Surrogate-model predictions for known or invented materials (not calculations):

Compound & Symmetry & Case & Theory & Remark & Result \\
\hline
Al$_8$Fe$_3$Mg$_{28}$Pt$_{14}$V$_9$ & I$\bar{4}$, no. 82 & - & ML-r2SCAN+rVV10 & - & E$_{form}$ -0.52 eV/atom \\
a-SiO$_2$/(Ac,Nb)O$_x$/a-HfO$_2$ (Ac:Nb = 75:25 in the interlayer) & - & - & ML-r2SCAN meta-GGA & a learned potential made the glass; this method failed a lab check; the HfO2 is largely crystalline & ΔV$_{th}$ -0.502 V \\
λ-LaBO$_3$(011)/hexagonal MoS$_2$(0001) & - & - & ML-r2SCAN+rVV10 with HSE06 band edges & - & valence-band offset (LaBO$_3$ minus MoS$_2$) -0.33 eV \\
F-doped Pd at 750 K & - & - & ML-r2SCAN meta-GGA & - & ΔG$_{seg}$ (bulk → GB) -0.68 eV \\
KTe3O6F & R-3 & at 300 K & ML-r2SCAN meta-GGA & - & lattice thermal conductivity without isotope scattering 1.07 W/(m K) \\
Rb2VOF5 & Imm2 & - & ML-r2SCAN+U & - & shear elastic modulus 9.6 GPa \\
Mg2GaSi2Ni3Ge2 & P-4m2 & - & ML-r2SCAN meta-GGA & - & shear elastic modulus 47.0 GPa \\
Ba5TeS4 & R-3m & - & ML-r2SCAN meta-GGA & - & high-frequency relative permittivity 4.68 \\
Sr5P3H & P63/mcm & - & ML-HSE06 hybrid DFT & - & estimated energy gap 1.43 eV \\
melt-quenched amorphous Al$_{0.74}$Ba$_{0.17}$Si$_{0.09}$O$_{1.46}$ & - & - & ML-r2SCAN with HSE06's shift & a learned potential made the glass; this method failed a lab check & estimated Tauc gap 5.76 eV \\
melt-quenched amorphous Si$_{0.74}$N$_{0.26}$ (mass density 2.203 g cm⁻³) & - & - & ML-r2SCAN+rVV10 & a learned potential made the glass & Young's modulus E 118 GPa \\
tetragonal Ba$_4$Sb$_2$O(001)/cubic CeO$_2$(110) & - & - & ML-r2SCAN+rVV10 with HSE06 band edges & - & valence-band offset (Ba$_4$Sb$_2$O minus CeO$_2$) 2.97 eV \\
C$_6$H$_5$CrO$_6$P$_2$ & P2$_1$/c, no. 14 & - & ML-r2SCAN+rVV10 & - & effective mass of electrons 15.0 m_0 \\
Fe2W & P-3m1 & (0001) surface & ML-r2SCAN meta-GGA & - & workfunction 4.19 eV \\
melt-quenched amorphous Sb$_8$Se$_{17}$Te$_{66}$W$_9$ & - & - & ML-r2SCAN meta-GGA & a learned potential made the glass & DC dielectric constant 30.3 \\
In$_{0.875}$Al$_{0.125}$As$_{0.6875}$P$_{0.3125}$/AlAsSb (6.25% Sb) heterostructure grown on InP(001) & - & - & ML-HSE06 + spin-orbit coupling & this method failed a lab check & valence-band offset (In$_{0.875}$Al$_{0.125}$As$_{0.6875}$P$_{0.3125}$ minus AlAs$_{0.9375}$Sb$_{0.0625}$) 0.17 eV \\